ML-r²SCAN with HSE06 band edges predicts that PtSn on AlGaN2(0001) (remark: this method failed a lab check) has an electron barrier of 1.86 eV.
ML-r²SCAN with HSE06 band edges gives CrB2 on SiGe(001) (remark: this method failed a lab check) an electron barrier of 0.71 eV.
ML-r²SCAN with HSE06 band edges predicts that MgY on Ge(111) (remark: this method failed a lab check) has an electron barrier of 0.43 eV.
ML-r²SCAN with HSE06 band edges predicts that ScNi2Ga deposited on 4H-SiC(0001) (remark: this method failed a lab check) has an electron barrier of 1.11 eV.
ML-r²SCAN with HSE06 band edges gives Y2Au deposited on silicon(110), with P segregation (remark: this method failed a lab check) an electron barrier of 0.34 eV.
ML-r²SCAN with HSE06 band edges gives TaIr3 on ZnS(001) (remark: this method failed a lab check) an electron barrier of 1.16 eV.
ML-r²SCAN with HSE06 band edges gives PtCoO2 deposited on Ga2AsP(110) (remark: this method failed a lab check) an electron barrier of 0.92 eV.
ML-r²SCAN with HSE06 band edges gives BeAu on GaN(0001) (remark: this method failed a lab check) an electron barrier of 0.65 eV.
ML-r²SCAN with HSE06 band edges gives CoPt on GaN(0001) (remark: this method failed a lab check) an electron barrier of 1.58 eV.
ML-r²SCAN with HSE06 band edges gives VP4 on CdZnTe2(001) (remark: this method failed a lab check) an electron barrier of 0.89 eV.
ML-r²SCAN with HSE06 band edges gives NbPd3 on Ge(111) (remark: this method failed a lab check) an electron barrier of 0.61 eV.
ML-r²SCAN with HSE06 band edges gives titanium phosphide deposited on silicon(111) (remark: this method failed a lab check) an electron barrier of 0.34 eV.
ML-r²SCAN with HSE06 band edges gives AuZn deposited on zinc oxide (000-1) (remark: this method failed a lab check) an electron barrier of 0.18 eV.
ML-r²SCAN with HSE06 band edges gives pentatitanium trisilicide deposited on zinc oxide (000-1) (remark: this method failed a lab check) an electron barrier of 0.14 eV.
ML-r²SCAN with HSE06 band edges predicts that ZrIr3 deposited on gallium arsenide (100) (remark: this method failed a lab check) has an electron barrier of 0.53 eV.
ML-r²SCAN with HSE06 band edges gives YGa deposited on gallium nitride (0001) (remark: this method failed a lab check) an electron barrier of 0.80 eV.
ML-r²SCAN with HSE06 band edges gives ZrGa2 deposited on indium arsenide (110) (remark: this method failed a lab check) an electron barrier of -0.52 eV.
ML-r²SCAN with HSE06 band edges gives Mo2N on H-terminated diamond(110) (remark: this method failed a lab check) an electron barrier of 4.88 eV.
ML-r²SCAN with HSE06 band edges gives AuZn on c-BN(001) (remark: this method failed a lab check) an electron barrier of 3.18 eV.
ML-r²SCAN with HSE06 band edges predicts that Gd5Si3 on O-terminated diamond(111) (remark: this method failed a lab check; 4f levels left out) has an electron barrier of 3.56 eV.
ML-r²SCAN with HSE06 band edges gives dimolybdenum nitride deposited on indium phosphide (100) (remark: this method failed a lab check) an electron barrier of 0.33 eV.
ML-r²SCAN with HSE06 band edges predicts that TiRe on Ge(110) (remark: this method failed a lab check) has an electron barrier of 0.49 eV.
ML-r²SCAN with HSE06 band edges predicts that FeCo2Ga deposited on 4H-SiC(0001) (remark: this method failed a lab check) has an electron barrier of 1.29 eV.
ML-r²SCAN with HSE06 band edges gives VPt deposited on zinc oxide (10-10) (remark: this method failed a lab check) an electron barrier of -0.13 eV.